Estimates for ideal, clean interfaces

ML-r2SCAN+rVV10 run on ScPO4(100)/Pd(111) interface (remark: this method failed a lab check: a work of adhesion's change between two substrates) finished: work of separation (WoS) = 0.83 J m⁻²
ML-r2SCAN+rVV10 run on orthorhombic BaZnOS(011) on a tetragonal Tb2O2Te(102) substrate finished: work of interfacial separation = 1.2 J m⁻²
ML-r2SCAN+rVV10 run on trigonal Te(10-10) on a spinel ZnRh2O4(110) substrate finished: work of interfacial separation = 1.69 J m⁻²
ML-r2SCAN+rVV10 run on hexagonal Ti2AlC(0001) on a cubic LaRu2(110) substrate finished: work of interfacial separation = 4.19 J m⁻²
ML-r2SCAN+rVV10 run on R32 Ni3Se2(01-12) on P6/mmm LaGa2(10-11) finished: work of interfacial separation = 1.43 J m⁻²
ML-r2SCAN+rVV10 run on P6/mmm SrPd5(11-21) on I41/amd Sn(110) finished: work of interfacial separation = 2.75 J m⁻²
ML-r2SCAN+rVV10 run on monoclinic AlGa3N4(010) [wurtzite (11-20)] on an orthorhombic Sr2Sn(100) substrate finished: work of interfacial separation = 1.22 J m⁻²
ML-r2SCAN+rVV10 run on tetragonal Nb4O5(100) on a rock-salt PaAs(100) substrate finished: work of interfacial separation = 2.82 J m⁻²
ML-r2SCAN+rVV10 run on fluorite-type DyH2(110) on a monoclinic HfS3(001) substrate (remark: this method failed a lab check: work of separation) finished: work of interfacial separation = 1.47 J m⁻²
ML-r2SCAN+rVV10 run on LiYF4(112)/Ag(001) interface (remark: this method failed a lab check: a work of adhesion's change between two substrates) finished: work of separation (WoS) = 0.38 J m⁻²
ML-r2SCAN+rVV10 run on tetragonal YSi2(001) on a mullite-type Bi2Al4O9(100) substrate (remark: this method failed a lab check: work of separation) finished: work of interfacial separation = 0.32 J m⁻²
ML-r2SCAN+rVV10 run on rhombohedral RbHoS2(10-14) on an antiperovskite Na3OCl(110) substrate finished: work of interfacial separation = 0.61 J m⁻²
ML-r2SCAN+rVV10 run on SrHfO3(001)/Mg(0001) interface (remark: this method failed a lab check: a work of adhesion's change between two substrates) finished: work of separation (WoS) = 0.93 J m⁻²
ML-r2SCAN+rVV10 run on hexagonal Sc5Ge3(10-10) on an orthorhombic BiTi8O7(010) substrate finished: work of interfacial separation = 2.37 J m⁻²
ML-r2SCAN+rVV10 run on Im-3m Cr(110) on P6422 TaSi2(10-10) finished: work of interfacial separation = 3.88 J m⁻²
ML-r2SCAN+rVV10 run on cubic Laves phase HfMo2(100) on a B2 VTc(110) substrate finished: work of interfacial separation = 4.81 J m⁻²
ML-r2SCAN+rVV10 run on hexagonal Ti(10-10) on a hexagonal Co(10-11) substrate finished: work of interfacial separation = 5.26 J m⁻²
ML-r2SCAN+rVV10 run on cubic TmAu(110) on a cubic LaNi2(111) substrate finished: work of interfacial separation = 2.21 J m⁻²
ML-r2SCAN+rVV10 run on tetragonal MnIr(101) on a tetragonal TmOI(001) substrate (remark: this method failed a lab check: work of separation) finished: work of interfacial separation = 0.71 J m⁻²
ML-r2SCAN+rVV10 run on hexagonal Mg(10-10) on a hexagonal WS2(0001) substrate (remark: this method failed a lab check: work of separation) finished: work of interfacial separation = 0.62 J m⁻²
ML-r2SCAN+rVV10 run on hexagonal BaAg5(0001) on a cubic YPd3(100) substrate finished: work of interfacial separation = 2.74 J m⁻²
ML-r2SCAN+rVV10 run on monoclinic BiSe2(100) on a tetragonal SnF4(001) substrate finished: work of interfacial separation = 0.23 J m⁻²
ML-r2SCAN+rVV10 run on orthorhombic Nb2B3(010) on a monoclinic Ba3P14(010) substrate (remark: this method failed a lab check: work of separation) finished: work of interfacial separation = 2.47 J m⁻²
ML-r2SCAN+rVV10 run on Fm-3m Na2Te(111) on P63/mmc BN(0001) finished: work of interfacial separation = 0.23 J m⁻²